These calculated values have been blurred a little, so none is exact.

When monoclinic Pt6Si5(001)/tetragonal LuVO4(100) (remark: this method failed a lab check: work of separation) is treated with approximate r2SCAN+rVV10, the work of separation is 1.28 J/m².
Note on hexagonal InGaO3(10-10)/trigonal AgScSe2(10-10): work of separation with approximate r2SCAN+rVV10 is 1.57 J/m².
For cubic HfN(100)/orthorhombic CrB(010), the work of separation expected from approximate r2SCAN+rVV10 is about 2.8 J/m².
Density functional theory with approximate r2SCAN+rVV10 puts the work of separation for Pm-3n Nb3Ge(100) on P21/c La2SiO5(100) (remark: this method failed a lab check: work of separation) at 1.67 J/m².
Approximate r2SCAN+rVV10 predicts the work of separation for cubic NaCl(100)/cubic CoAl2O4(100) to be about 1.09 J/m².
The approximate r2SCAN+rVV10 prediction for the work of separation of cubic LaZn(110)/orthorhombic AlInN2(100) [wurtzite (11-20)] (remark: this method failed a lab check: work of separation) is about 2.43 J/m².
Estimated work of separation for Fm-3m CoSi2(111) on I41/a CaMoO4(112) (remark: this method failed a lab check: work of separation) (approximate r2SCAN+rVV10): 0.7 J/m².
Question: For cubic SiGe(110)/cubic RuSi(110), what is the work of separation in approximate r2SCAN+rVV10? Answer: about 3.11 J/m².
The work of separation that approximate r2SCAN+rVV10 assigns to rhombohedral Ni3S2(10-11)/trigonal Pr2O2S(01-11) (remark: this method failed a lab check: work of separation) is 0.2 J/m².
In approximate r2SCAN+rVV10, the work of separation associated with α-V3S(101)/β-WP2(010) is 3.32 J/m².
Evaluating the work of separation for bcc Cr(100)/delafossite PtCoO2(01-12) with approximate r2SCAN+rVV10 gives about 3.46 J/m².
Density functional theory with approximate r2SCAN+rVV10 puts the work of separation for tetragonal Ir3Si(101)/L12 NbRh3(111) at about 5.16 J/m².
